The numbers that follow are not calculations or measurements: all are machine-learned estimates of what the specified method would give. Some random noise has been added.

Next is Ni on Ge's site next to Te on Ge's site in diamond-cubic Ge (Fd-3m), where ML-estimated hybrid DFT (HSE06) puts the binding energy for neutral pair from neutral constituents (isolated defects minus complex) at 2.02 eV.
The entry for an extra Ag atom between lattice sites bound to the vacancy-dopant cluster MgV in diamond cubic Si records the ML-estimated hybrid DFT (HSE06) interstitial trapping energy (energy before capture minus energy after, neutral charge states throughout) as 3.6 eV.
Next is the W interstitial attached to a dopant-vacancy complex of composition PV in α-germanium, where ML-estimated hybrid DFT (HSE06) puts the attachment energy (one extra neutral interstitial joining a neutral cluster, positive if bound) at 3.3 eV.
If you need the binding energy (energy cost of separating the pair) for neutral pair from neutral constituents for a pair made of a lanthanum-for-germanium substitution and a barium-for-germanium substitution (LaGe–BaGe) in zinc-blende Si$_{0.5}$Ge$_{0.5}$ (atomically ordered alloy), ML-estimated hybrid DFT (HSE06) gives 1.15 eV.
In this work, the incremental interstitial binding energy for an extra Nb atom between lattice sites added to the TeV cluster in diamond-cubic Ge (remark: all defects neutral) at the ML-estimated hybrid DFT (HSE06) level is about 2.19 eV.
The ML-estimated hybrid DFT (HSE06) overall binding energy for a vacancy with one Te and two Be on neighbouring lattice sites in diamond-cubic Ge (Fd-3m) (remark: all defects neutral) is about 4.4 eV.
The entry for the Au_Ge–Mg_Ge pair in Ge records the ML-estimated hybrid DFT (HSE06) binding energy for neutral pair from neutral constituents (positive if bound) as 1.2 eV.
For the association energy (neutral pair from neutral constituents, > 0 is attractive) of Ba on Ge's site next to Sn on Ge's site in diamond-cubic Ge (Fd-3m), ML-estimated hybrid DFT (HSE06) yields 0.4 eV.
The predicted binding energy (positive if they attract) (between neutral defects) for a defect pair of an interstitial Cr atom and an interstitial W atom in α-Ge, using ML-estimated hybrid DFT (HSE06), is 1.68 eV.
